Estimates, from a fitted model

Columns: ML-estimated band gap [eV]; ML-estimated melting point [K]; ML-estimated shear modulus [GPa]; ML-estimated bulk modulus B [GPa]; ML-estimated formation energy [eV per atom]
KEu2TaO5: 2.23 1932 52 100 -3.16
K0.11H0.15Mn0.95Ga0.05O2.05: 1.36 1443 47.1 100 -1.92
KTbSiS4: 3.54 1346 16.1 29 -1.66
Cs2Rb6Hg9Se13: 2.03 939 10.5 21 -0.77
Ge0.38SSn0.62: 1.31 938 20.8 39 -0.48
Cu2Mn0.25Zn0.75GeS4 [Pmn21]: 2.15 1230 31.5 80 -0.57
SbTeBr: 1.35 675 11.4 23 -0.33
Dy7Er3S15: 2.27 1872 37.4 80 -2.33